Compound; Space group; Case; Theory; Remark; Result
Ra15Be2Re4P6O22; P-1; -; ML-r²SCAN; -; electronic part of the relative permittivity at the r²SCAN level 5.2
SnCo3Te5; P2/m; -; ML-r²SCAN; -; shear elastic modulus 47 GPa
Mo4TaV3; P4/mmm; -; ML-r²SCAN; -; intraband plasma frequency 7.5 eV
Ni2ScLaAs2; P2/m; -; ML-r²SCAN; -; bulk modulus B 111 GPa
GaZn2AgO4; I-42m; interstitial hydrogen atom; ML-HSE06; further charges may be stable; (+/0) level relative to the valence band maximum 1.6 eV
Cu2Ba5N2; Ima2; -; ML-r2SCAN+rVV10; -; heat of formation -0.3 eV per atom
amorphous zinc gallium indium oxide (Ga/(Zn+Ga+In) = 0.28, In/(Zn+Ga+In) = 0.25); -; -; ML-r2SCAN+rVV10; a learned potential made the glass; elastic modulus 99 GPa
Sn2Ti5Si; I4/mcm; -; ML-LDA; -; bulk modulus B 134 GPa
W5Ge3Fe; P63/mcm; neutral Ge vacancy, Ge-rich; ML-r²SCAN; -; E_f 0.6 eV
NbAu3Te4; P-3m1; -; ML-r2SCAN+rVV10; -; intraband plasma frequency 1.4 eV
amorphous In54Hf39Mo7 oxide; -; -; ML-r2SCAN+rVV10; a learned potential made the glass; elastic modulus 117 GPa
CdMgSe2; P-4m2; vacancy on the selenium sublattice; ML-r2SCAN+rVV10 with HSE06 band edges; further charges may be stable; (0/-) level relative to the valence band maximum 2.7 eV
WMo2O7; P21; -; ML-r2SCAN+rVV10; -; heat of formation -2.2 eV per atom
Sc3BiTe6; C2/m; -; ML-r2SCAN and r2SCAN+rVV10; -; high-frequency dielectric constant ε∞ 13
amorphous Te0.49Ge0.27Sb0.24; -; -; ML-r2SCAN+rVV10; a learned potential made the glass; elastic modulus 25 GPa
La4AuAg8; Pmm2; -; ML-r²SCAN; -; estimated electronic band gap 0.0 eV